Formula  Space group  Functional  Lowest plasmon energy [eV]
CaLa2Ti  P4/mmm  ML-r²SCAN  10
tetragonal Bi₂AuCa  No. 129  ML-r²SCAN+rVV10  12
monoclinic Zn₃SrB₂  No. 12  ML-r²SCAN  13
tetragonal Ca₆Na₅Te₂CN  No. 139  ML-r²SCAN+rVV10  7
monoclinic Cr₃Sc₃Mg₂O₂  No. 6  ML-r²SCAN  12
Ti5Mn4Al  P4/m  ML-r²SCAN  16
cubic GaSn₈Pt₃  No. 221  ML-r²SCAN  14
monoclinic AuMg₂Ba₂  No. 15  ML-r²SCAN  8
orthorhombic Au₇Ag₄MnBa₂₄  No. 69  ML-r²SCAN+rVV10  7
Mo3InC4  Pmmm  ML-r²SCAN  19
BaMg2Zn2  I4/mmm  ML-r²SCAN  10
tetragonal PdCu₂La₅SrNa₅  No. 123  ML-r²SCAN  9
orthorhombic PtSc₂Mg₂LaSr  No. 26  ML-r²SCAN  11
orthorhombic Al₇Ni₅Sr  No. 44  ML-r²SCAN  16
AgMo2Ru5  P4/mmm  ML-r²SCAN  10
In7Ga  Fm-3m  ML-r²SCAN  11
Y18Sn17Te5  P2/m  ML-r²SCAN  14
hexagonal CoPa₉Y₃O₂₆  No. 187  ML-r²SCAN  6
cubic CdRhSr₂  No. 225  ML-r²SCAN  8
La2Ni4Zn3Ca  P-4m2  ML-r²SCAN  12
Ca2Mg18In2SnAu10  I41/amd  ML-r²SCAN  10
tetragonal Pd₃RuNi₄  No. 139  ML-r²SCAN  10
tetragonal AuPdMgSr  No. 139  ML-r²SCAN  8
rhombohedral ErGeBiPt₂  No. 166  ML-r²SCAN  14
Ba2Rh2Al  Fdd2  ML-r²SCAN  9
orthorhombic Zn₅MgCu₆  No. 65  ML-r²SCAN  11
tetragonal Sn₃Ni₁₂SbP₂  No. 123  ML-r²SCAN  18
monoclinic Ga₂Pt₄Y₃  No. 12  ML-r²SCAN  13
BiCoZnGa2  P4/mmm  ML-r²SCAN  14
Ta4RhAu3  I4/mmm  ML-r²SCAN  14
hexagonal Cu₆NiSb₄  No. 187  ML-r²SCAN  16
hexagonal YFe₆Si₄Ni₄Mo₆  No. 187  ML-r²SCAN  20